# Surrogate-model predictions for materials that may not exist (not calculations)

FeMo3 in Fm-3m, (110) surface | ML-LDA | specific surface energy 3.1 J/m²
Ta₃Tl₂SbO₁₁(421̄) in C2/c | ML-r²SCAN | specific surface energy 1.0 J/m²
YLa₃N₄(100) in I4̄3m | ML-r2SCAN+rVV10 | specific surface energy 0.9 J/m²
Co3As in Cmcm, (010) surface | ML-r²SCAN | specific surface energy 1.1 J/m²
CuIn₉La₂Sb₄Se₁₄(011) in P1 | ML-r²SCAN | specific surface energy 0.3 J/m²
Ga₂CuPdSc₄(112̄3) in R3̄m | ML-r²SCAN | specific surface energy 1.5 J/m²
SnAg₃La₄(110) in I4/mmm | ML-r²SCAN | specific surface energy 0.8 J/m²
YbPr2Co2AsO9 in Ibam, (001) surface | ML-r2SCAN+U+rVV10 | specific surface energy 1.5 J/m²
BeSiB₂As₄(001) in I4̄ | ML-r²SCAN | specific surface energy 1.3 J/m²
Pt₃TaSr(211) in Pm3̄m | ML-r2SCAN+rVV10 | specific surface energy 1.2 J/m²
TiRuO4 in I-4, (100) surface | ML-r²SCAN | specific surface energy 0.7 J/m²
ZnAl3As3O in Pmn21, (120) surface | ML-r²SCAN | specific surface energy 0.6 J/m²
Cu₆PS₅Br(101̄4) in R3c | ML-r²SCAN | specific surface energy 0.3 J/m²
Sn₂IrSr(021) in Cmcm | ML-r²SCAN | specific surface energy 0.8 J/m²
Rh₈V₄Al₃Be(100) in P1 | ML-r²SCAN | specific surface energy 2.2 J/m²
ordered BaTe₀.₇₅S₀.₂₅(012) in Pmmm | ML-r2SCAN+rVV10 | specific surface energy 0.4 J/m²